Machine-learning estimates, not calculations

1. wurtzite GaN (P6$_3$mc, #186), chlorine substitutional on nitrogen adjacent to a tantalum substitutional on gallium: ML-predicted HSE06 binding energy (positive if they attract) (Cl_N(0) + Ta_Ga(0) → Cl_N–Ta_Ga(0)) 0.67 eV
2. tetragonal SnO$_2$ (P4$_2$/mnm, #136), niobium diffusing interstitially, rutile, q = +1: ML-estimated r2SCAN migration barrier 1.37 eV
3. β-Si$_3$N$_4$ (P6$_3$/m, #176), bromine substitutional on nitrogen adjacent to a lanthanum substitutional on silicon: ML-predicted HSE06 binding energy (positive if they attract) (between neutral defects) 3.33 eV
4. cubic MgO (Fm-3m, #225), calcium substitutional on magnesium adjacent to a lithium substitutional on magnesium: estimated HSE06 (remark: shallow levels aren't counted) transition level above valence band (0/-1) 0.66 eV
5. wurtzite ZnO (P63mc), S on O's site next to interstitial Mn: ML-HSE06 binding energy (positive if they attract) (between neutral defects) 0.03 eV
6. 4H-SiC, tellurium substitutional on silicon adjacent to a silicon-site vacancy: surrogate HSE06 binding energy (positive if they attract) (Te_Si(0) + v_Si(-2) → Te_Si–v_Si(-2)) 2.8 eV
7. YF3 (Pnma), Ni migration by the interstitial mechanism, orthorhombic, charge +1: estimated r2SCAN migration barrier 1.19 eV
8. cubic GaP, beryllium substitutional on gallium adjacent to a molybdenum substitutional on gallium: ML-predicted HSE06 (remark: shallow levels aren't counted) transition level above valence band (+1/0) 0.63 eV
9. wurtzite AlN (P63mc), Fe on Al's site next to Hf on Al's site: ML-predicted HSE06 (remark: shallow levels aren't counted) transition level above valence band (+1/0) 2.62 eV
10. monoclinic ZrO$_2$ (P2$_1$/c, #14), fluorine substitutional on oxygen adjacent to a tungsten substitutional on zirconium: ML-predicted HSE06 (remark: shallow levels aren't counted) transition level above valence band (+1/0) 4.5 eV
11. In2O3 (Ia-3), As migration by the interstitial mechanism, bixbyite, charge +1: ML-HSE06 migration barrier 1.25 eV
12. baddeleyite-type HfO$_2$, lithium substitutional on hafnium adjacent to an oxygen-site vacancy: estimated HSE06 (remark: shallow levels aren't counted) transition level above valence band (+2/+1) 0.62 eV
13. hexagonal BN, carbon substitutional on nitrogen adjacent to a tantalum substitutional on boron: ML-predicted HSE06 binding energy (positive if they attract) (C_N(-1) + Ta_B(+1) → C_N–Ta_B(0)) 1.94 eV
14. orthorhombic Si$_2$N$_2$O (Cmc2$_1$, #36), boron substitutional on silicon adjacent to a beryllium substitutional on silicon: ML-predicted HSE06 binding energy (positive if they attract) (B_Si(-1) + Be_Si(-1) → B_Si–Be_Si(-2)) -0.03 eV
15. Y2O3 (Ia-3), Ar migration by the interstitial mechanism, bixbyite, charge 0: ML-predicted HSE06 migration barrier 1.4 eV
16. hafnon (HfSiO$_4$), magnesium substitutional on hafnium adjacent to a zinc substitutional on hafnium: estimated HSE06 binding energy (positive if they attract) (Mg_Hf(+1) + Zn_Hf(0) → Mg_Hf–Zn_Hf(+1)) 0.75 eV